Neither calculated nor measured, every value below is a machine-learned model's estimate of what the named method would find. Some random noise has been added.

In the case of the BaSi6/Si(100) heterointerface hosting an interstitial Cu atom (remark: an idealized interface), the minimum segregation energy (interface minus semiconductor interior, at the most favourable site) from ML-estimated DFT-r2SCAN is about -1.2 eV.
With exchange and correlation described by ML-estimated r2SCAN+rVV10, the work of adhesion (energy per area to part the interface into relaxed surfaces, leaving the impurity where the energy is lower) for Cd(0001) deposited over C at a dose of 1.1e15 cm^-2 on Al2O3(100) (β-gallia structure) (remark: this method failed a lab check: a work of adhesion's change between two substrates) is 0.3 J/m2.
Using ML-estimated DFT-HSE06, we find that the binding energy for neutral pair from neutral constituents (positive if bound) for the Mn interstitial complexed with a Bi substitutional on Si in zincblende SiGe (modeled as an ordered alloy) is -0.1 eV.
Note on Tl(0001) bonded to MgF2(101) (rutile structure) with 7.9e14 H atoms per square centimetre in between (remark: not checked against measurements): relaxed separation work with ML-estimated DFT-r2SCAN is 0.3 J/m2.
Property: binding energy for neutral defects (positive means attraction); system: the complex formed by a substitutional H dopant and a substitutional Be dopant (HSi–BeSi) in Si-I; ML-estimated DFT-HSE06 value: 1.6 eV.
For the SN2V cluster in Si (elemental silicon) (remark: all defects neutral), the ML-estimated DFT-HSE06 overall binding energy is 7.51 eV.
The predicted separation energy per unit area (after relaxation, impurity kept on the side that minimizes the energy) for an interface holding N at 0.44 monolayer coverage between Rh(111) and Ga2O3(100) (β-gallia structure) (remark: not checked against measurements), using ML-estimated DFT-r2SCAN, is 0.07 J/m2.
For reference, the ML-estimated DFT-HSE06 trapping energy (energy released when the neutral cluster binds one more neutral interstitial) for a dopant-vacancy complex of composition Be4V in Si with a single Zn interstitial attached is about 2.8 eV.
ML-estimated DFT-HSE06 | the Sb–Al complex (Sb_As–Al_i) in zinc-blende gallium arsenide | binding energy (positive if they attract) (between neutral defects) | 0.3 eV
The ML-estimated DFT-r2SCAN result for the dopant segregation energy (positive if the dopant prefers the semiconductor interior to every interface site) of N substituting for Si at the interface of Si(100) with an overlayer of WB (remark: an idealized interface) is -3.0 eV.
The ML-estimated DFT-HSE06 number for the binding energy E<sub>b</sub> for neutral defects (energy cost of separating the pair) of the Ta–As complex (Ta<sub>Hf</sub>–As<sub>Hf</sub>) in HfO<sub>2</sub> (hafnium(IV) oxide) (Pca2<sub>1</sub>, No. 29) is 1.75 eV.
With exchange and correlation described by ML-estimated DFT-HSE06, the binding energy (positive if they attract) (between neutral defects) for interstitial Pt adjacent to a substitutional Mg impurity (Pt_{i}–Mg_{Si}) in Si (silicon) is 2.96 eV.
With the ML-estimated DFT-r2SCAN functional, the solute segregation energy (energy with the dopant at its preferred interface site less that with it in the semiconductor) for Sb on a host lattice site where C49-TiSi2 meets SiGe(110) (remark: an idealized interface) works out to -1.2 eV.
The ML-estimated r2SCAN+rVV10 functional places the relaxed work of separation (cost per unit area of detaching the film, with the impurity on the more favourable face) for an overlayer of Ta(110) on YF3(111) (β-YF3 structure) with H at an areal density of 11.8 nm^-2 at the buried interface (remark: this method failed a lab check: a work of adhesion's change between two substrates) at about 0.4 J/m2.
